Estimates, from a fitted model

# ML-estimated electrical resistivity [μΩ cm]; ML-estimated average atomic volume [Å³]
Bi₂MgSr 55 31.8
CdInSr₄ 88 39.3
PrAl1.51Si0.49 64 22.4
Al₂Mg₄O 40.4 17.51
Al2Ag 7.4 16.88
Ni₁₃Pt₄Sr₃ 26.6 14.99
Ni₂Al₅Si₅ 28.2 15.03
Eu₀.₉₄₀₈Ba₀.₀₁₉₂Fe₄Sb₁₁.₉₄ 195 22.6
niobium hemicarbide (Nb₂C) 43.2 13.89
Tm₂Si₅S₃ (space group P4/mnc) 57 19.30
CoVTeO 308 15.40
Al₁₆Cr₇Hf₆ 83 15.78
VYTb₄ 141 28.8
GaAl 8.1 17.89
Mn2Cl 153 17.19
BaFeNiAs1.8P0.2 86 20.2
Ni₀.₀₀₃₂Cu₀.₀₃₆₈PdTe₂ 46.6 23.9
Ti2K (space group Pnnm) 73 29.2
tricopper silicide (Cu₃Si) 9.0 11.92
PrTa₆S₈ 267 18.70
GeCu₂ 13.2 13.33
Nd3Co4In13 34.8 21.4
PdLu₂ 70 23.3
ScTa₄N₅ 39.5 10.57
CrMn₃ 147 12.45
Pb₁₆Mn₄Ba₃ 154 29.0
CrPtGe₀.₂Si₀.₈ 409 14.27
Mo₄Hf₃As₉ 201 17.69
Sc₆Si₇Mo₁₆ 97 15.89
Co₄Zr₄Ge₇ 101 15.48
NdCo₀.₉Cu₀.₁PO 233 15.58
Mn₅N₂ 195 10.60